Properties predicted by machine learning for real and hypothetical materials (not calculations):

## interface of Ca<sub>0.5</sub>Sr<sub>0.5</sub>SnO<sub>3</sub> with Ag<sub>0.5</sub>K<sub>0.5</sub>NbO<sub>3</sub>, coherently strained to (001)-oriented SrZrO<sub>3</sub>
an ML model of a dielectric-dependent hybrid with spin–orbit coupling results
remark: this method failed a lab check
hole barrier from the first layer into the second: -0.99 eV

## Ba0.5Pb0.5TiO3/Ba0.5Sr0.5TiO3 on Ba0.5Pb0.5HfO3(001)
an ML model of a dielectric-dependent hybrid with spin–orbit coupling results
remark: this method failed a lab check
hole barrier from the first layer into the second: 0.33 eV

## PbTiO3/AgTa0.25Sb0.75O3 on LaInO3(001)
an ML model of a dielectric-dependent hybrid with spin–orbit coupling results
remark: this method failed a lab check
hole barrier from the first layer into the second: 0.57 eV

## interface of SrZrO<sub>3</sub> with Sr<sub>0.5</sub>Ba<sub>0.5</sub>HfO<sub>3</sub>, coherently strained to (001)-oriented BaTiO<sub>3</sub>
an ML model of a dielectric-dependent hybrid with spin–orbit coupling results
remark: this method failed a lab check
hole barrier from the first layer into the second: -0.02 eV

## interface of Bi<sub>0.5</sub>Y<sub>0.5</sub>InO<sub>3</sub> with NaNb<sub>0.25</sub>Ta<sub>0.75</sub>O<sub>3</sub>, coherently strained to (001)-oriented Ba<sub>0.5</sub>Pb<sub>0.5</sub>TiO<sub>3</sub>
an ML model of a dielectric-dependent hybrid with spin–orbit coupling results
remark: this method failed a lab check
hole barrier from the first layer into the second: 0.87 eV

## interface of KNb<sub>0.25</sub>Ta<sub>0.75</sub>O<sub>3</sub> with YScO<sub>3</sub>, coherently strained to (001)-oriented PrScO<sub>3</sub>
an ML model of a dielectric-dependent hybrid with spin–orbit coupling results
remark: this method failed a lab check
hole barrier from the first layer into the second: 0.10 eV

## interface of BiSc<sub>0.75</sub>Al<sub>0.25</sub>O<sub>3</sub> with Sr<sub>0.5</sub>Ca<sub>0.5</sub>Zr<sub>0.5</sub>Hf<sub>0.5</sub>O<sub>3</sub>, coherently strained to (001)-oriented GdScO<sub>3</sub>
an ML model of a dielectric-dependent hybrid with spin–orbit coupling results
remark: this method failed a lab check
hole barrier from the first layer into the second: 1.36 eV

## interface of LaSc<sub>0.5</sub>Al<sub>0.5</sub>O<sub>3</sub> with Ba<sub>0.5</sub>Pb<sub>0.5</sub>Sn<sub>0.25</sub>Ti<sub>0.75</sub>O<sub>3</sub>, coherently strained to (001)-oriented Ca<sub>0.5</sub>Pb<sub>0.5</sub>Zr<sub>0.5</sub>Ge<sub>0.5</sub>O<sub>3</sub>
an ML model of a dielectric-dependent hybrid with spin–orbit coupling results
remark: this method failed a lab check
hole barrier from the first layer into the second: -0.68 eV

## interface of LaGaO<sub>3</sub> with BaGe<sub>0.5</sub>Ti<sub>0.5</sub>O<sub>3</sub>, coherently strained to (001)-oriented NaNbO<sub>3</sub>
an ML model of a dielectric-dependent hybrid with spin–orbit coupling results
remark: this method failed a lab check
hole barrier from the first layer into the second: -0.20 eV

## interface of BiYO<sub>3</sub> with PbSn<sub>0.75</sub>Zr<sub>0.25</sub>O<sub>3</sub>, coherently strained to (001)-oriented SrTiO<sub>3</sub>
an ML model of a dielectric-dependent hybrid with spin–orbit coupling results
remark: this method failed a lab check
hole barrier from the first layer into the second: 0.60 eV

## interface of SrHf<sub>0.75</sub>Zr<sub>0.25</sub>O<sub>3</sub> with BaSn<sub>0.25</sub>Hf<sub>0.75</sub>O<sub>3</sub>, coherently strained to (001)-oriented LaAl<sub>0.25</sub>Sc<sub>0.75</sub>O<sub>3</sub>
an ML model of a dielectric-dependent hybrid with spin–orbit coupling results
remark: this method failed a lab check
hole barrier from the first layer into the second: 0.05 eV

## interface of Ba<sub>0.5</sub>Sr<sub>0.5</sub>Zr<sub>0.25</sub>Ge<sub>0.75</sub>O<sub>3</sub> with Ca<sub>0.5</sub>Sr<sub>0.5</sub>ZrO<sub>3</sub>, coherently strained to (001)-oriented KTaO<sub>3</sub>
an ML model of a dielectric-dependent hybrid with spin–orbit coupling results
remark: this method failed a lab check
hole barrier from the first layer into the second: 0.50 eV

## interface of KNbO<sub>3</sub> with Pb<sub>0.5</sub>Sr<sub>0.5</sub>HfO<sub>3</sub>, coherently strained to (001)-oriented SrZr<sub>0.5</sub>Ti<sub>0.5</sub>O<sub>3</sub>
an ML model of a dielectric-dependent hybrid with spin–orbit coupling results
remark: this method failed a lab check
hole barrier from the first layer into the second: -0.75 eV

## β-Al1.25Ga0.75O3/β-Al0.25In0.25Ga1.5O3 on β-Al1.25Ga0.75O3(001)
an ML model of a dielectric-dependent hybrid with spin–orbit coupling results
remark: this method failed a lab check
hole barrier from the first layer into the second: -0.28 eV

## interface of SrHfO<sub>3</sub> with KTaO<sub>3</sub>, coherently strained to (001)-oriented Ba<sub>0.5</sub>Sr<sub>0.5</sub>Hf<sub>0.25</sub>Sn<sub>0.75</sub>O<sub>3</sub>
an ML model of a dielectric-dependent hybrid with spin–orbit coupling results
remark: this method failed a lab check
hole barrier from the first layer into the second: -0.46 eV

## interface of AgSbO<sub>3</sub> with NaSbO<sub>3</sub>, coherently strained to (001)-oriented LaAlO<sub>3</sub>
an ML model of a dielectric-dependent hybrid with spin–orbit coupling results
remark: this method failed a lab check
hole barrier from the first layer into the second: 1.78 eV

## β-Al0.75In0.5Ga0.75O3/β-Al1.25Ga0.75O3 on β-Al0.75In0.25GaO3(001)
an ML model of a dielectric-dependent hybrid with spin–orbit coupling results
remark: this method failed a lab check
hole barrier from the first layer into the second: 0.34 eV

## interface of SrGe<sub>0.75</sub>Zr<sub>0.25</sub>O<sub>3</sub> with BiY<sub>0.5</sub>Al<sub>0.5</sub>O<sub>3</sub>, coherently strained to (001)-oriented K<sub>0.5</sub>Ag<sub>0.5</sub>TaO<sub>3</sub>
an ML model of a dielectric-dependent hybrid with spin–orbit coupling results
remark: this method failed a lab check
hole barrier from the first layer into the second: -0.65 eV

## interface of β-Al<sub>0.5</sub>In<sub>0.25</sub>Ga<sub>1.25</sub>O<sub>3</sub> with β-In<sub>0.25</sub>Al<sub>0.75</sub>GaO<sub>3</sub>, coherently strained to (001)-oriented β-Al<sub>0.75</sub>Ga<sub>1.25</sub>O<sub>3</sub>
an ML model of a dielectric-dependent hybrid with spin–orbit coupling results
remark: this method failed a lab check
hole barrier from the first layer into the second: 0.10 eV

## interface of β-Ga<sub>1.5</sub>In<sub>0.5</sub>O<sub>3</sub> with β-Ga<sub>1.5</sub>Al<sub>0.5</sub>O<sub>3</sub>, coherently strained to (001)-oriented β-Al<sub>0.75</sub>In<sub>0.25</sub>GaO<sub>3</sub>
an ML model of a dielectric-dependent hybrid with spin–orbit coupling results
remark: this method failed a lab check
hole barrier from the first layer into the second: 0.10 eV

## interface of Pb<sub>0.5</sub>Ca<sub>0.5</sub>SnO<sub>3</sub> with BiScO<sub>3</sub>, coherently strained to (001)-oriented K<sub>0.5</sub>Na<sub>0.5</sub>TaO<sub>3</sub>
an ML model of a dielectric-dependent hybrid with spin–orbit coupling results
remark: this method failed a lab check
hole barrier from the first layer into the second: -0.13 eV

## interface of KNbO<sub>3</sub> with SrSn<sub>0.25</sub>Hf<sub>0.75</sub>O<sub>3</sub>, coherently strained to (001)-oriented LSAT
an ML model of a dielectric-dependent hybrid with spin–orbit coupling results
remark: this method failed a lab check
hole barrier from the first layer into the second: 0.37 eV

## interface of AgNbO<sub>3</sub> with Ba<sub>0.5</sub>Ca<sub>0.5</sub>Sn<sub>0.75</sub>Ti<sub>0.25</sub>O<sub>3</sub>, coherently strained to (001)-oriented NdGaO<sub>3</sub>
an ML model of a dielectric-dependent hybrid with spin–orbit coupling results
remark: this method failed a lab check
hole barrier from the first layer into the second: 1.44 eV

## interface of Pb<sub>0.5</sub>Ba<sub>0.5</sub>HfO<sub>3</sub> with KNbO<sub>3</sub>, coherently strained to (001)-oriented PbSnO<sub>3</sub>
an ML model of a dielectric-dependent hybrid with spin–orbit coupling results
remark: this method failed a lab check
hole barrier from the first layer into the second: 0.32 eV

## interface of Pb<sub>0.5</sub>Sr<sub>0.5</sub>SnO<sub>3</sub> with SrTiO<sub>3</sub>, coherently strained to (001)-oriented CaHfO<sub>3</sub>
an ML model of a dielectric-dependent hybrid with spin–orbit coupling results
remark: this method failed a lab check
hole barrier from the first layer into the second: 0.20 eV

## SrTiO3/LaAl0.5Sc0.5O3 on Ca0.5Pb0.5Sn0.5Ti0.5O3(001)
an ML model of a dielectric-dependent hybrid with spin–orbit coupling results
remark: this method failed a lab check
hole barrier from the first layer into the second: 0.32 eV

## interface of KSb<sub>0.5</sub>Ta<sub>0.5</sub>O<sub>3</sub> with La<sub>0.5</sub>Y<sub>0.5</sub>Al<sub>0.5</sub>Lu<sub>0.5</sub>O<sub>3</sub>, coherently strained to (001)-oriented AgTaO<sub>3</sub>
an ML model of a dielectric-dependent hybrid with spin–orbit coupling results
remark: this method failed a lab check
hole barrier from the first layer into the second: -0.73 eV

## interface of LaIn<sub>0.75</sub>Sc<sub>0.25</sub>O<sub>3</sub> with Ba<sub>0.5</sub>Sr<sub>0.5</sub>Sn<sub>0.5</sub>Ti<sub>0.5</sub>O<sub>3</sub>, coherently strained to (001)-oriented LaAl<sub>0.75</sub>Ga<sub>0.25</sub>O<sub>3</sub>
an ML model of a dielectric-dependent hybrid with spin–orbit coupling results
remark: this method failed a lab check
hole barrier from the first layer into the second: 0.65 eV

## Ca0.5Pb0.5HfO3/SrZr0.75Hf0.25O3 on KTaO3(001)
an ML model of a dielectric-dependent hybrid with spin–orbit coupling results
remark: this method failed a lab check
hole barrier from the first layer into the second: 1.54 eV

## YScO3/KNb0.25Sb0.75O3 on SrHfO3(001)
an ML model of a dielectric-dependent hybrid with spin–orbit coupling results
remark: this method failed a lab check
hole barrier from the first layer into the second: 0.21 eV

## interface of β-Ga<sub>0.5</sub>Al<sub>1.5</sub>O<sub>3</sub> with β-Ga<sub>2</sub>O<sub>3</sub>, coherently strained to (001)-oriented β-Ga<sub>2</sub>O<sub>3</sub>
an ML model of a dielectric-dependent hybrid with spin–orbit coupling results
remark: this method failed a lab check
hole barrier from the first layer into the second: -0.26 eV

## LaGa0.75Sc0.25O3/KNbO3 on KNbO3(001)
an ML model of a dielectric-dependent hybrid with spin–orbit coupling results
remark: this method failed a lab check
hole barrier from the first layer into the second: -0.10 eV